* CsK4GeP3 (P-3, #147): ML-r2SCAN+rVV10 (remark: without LO-TO splitting) highest zone-center phonon 357 cm⁻¹
* TiNi4C (P6/mmm, #191): ML-r2SCAN meta-GGA (remark: without LO-TO splitting) highest zone-center phonon 665 cm⁻¹